Calculated results with some random noise added

Within approximate HSE06, the 1NN complex of an extra F atom between lattice sites with the Si_Zr substitutional defect in monoclinic ZrO2 (remark: Si_Zr–F_i can rearrange into a lower defect; the host may rearrange around Si_Zr–F_i(+2); F_i(+1) can rearrange into a lower defect; F_i can rearrange into a lower defect) is found to have a pair binding energy for a Fermi level at the host's own trapped hole's level of 0.72 eV.